Q: What does ML-r2SCAN+rVV10 give for amorphous SiO2-Y2O3-B2O3-ZrO2 (molar ratio 68.7:11.7:11:8.6) (remark: a learned potential made the glass)?
A: The tensile modulus is 69 GPa.

Task: estimate the ML-r2SCAN+rVV10 result for amorphous HfO2-Y2O3-WO3 (molar ratio 70.2:17:12.9) (remark: a learned potential made the glass).
Answer: tensile modulus 121 GPa

Task: estimate the ML-r2SCAN+rVV10 result for amorphous S47Ge26As19Sb8 (remark: a learned potential made the glass).
Answer: tensile modulus 25.3 GPa

Task: estimate the ML-r2SCAN+rVV10 result for amorphous HfO2-TiO2-WO3 (molar ratio 69:23:8) (remark: a learned potential made the glass).
Answer: tensile modulus 130 GPa

Q: What does ML-r2SCAN+rVV10 give for amorphous Te84Sn11In5 (remark: a learned potential made the glass)?
A: The tensile modulus is 21.7 GPa.

Q: What does ML-r2SCAN+rVV10 give for amorphous As31Ge17In43Te9 (remark: a learned potential made the glass)?
A: The tensile modulus is 46.5 GPa.

Task: estimate the ML-r2SCAN+rVV10 result for amorphous Sn58W22Te20 (remark: a learned potential made the glass).
Answer: tensile modulus 49.5 GPa

Task: estimate the ML-r²SCAN result for Sc77B16W7 glass (remark: a learned potential made the glass; the modulus is about 15% above a fully relaxed glass's).
Answer: tensile modulus 63 GPa

Task: estimate the ML-r2SCAN+rVV10 result for amorphous Al0.51Si0.49O0.65N0.73 (remark: a learned potential made the glass).
Answer: tensile modulus 188 GPa

Q: What does ML-r2SCAN+rVV10 give for amorphous Si78P13Y9 oxide (remark: a learned potential made the glass)?
A: The tensile modulus is 64 GPa.

Task: estimate the ML-r2SCAN+rVV10 result for amorphous Nb52As28Ge11S9 (remark: a learned potential made the glass).
Answer: tensile modulus 121 GPa

Task: estimate the ML-r2SCAN+rVV10 result for amorphous Zn76Mg8In8W8 oxide (remark: a learned potential made the glass).
Answer: tensile modulus 91 GPa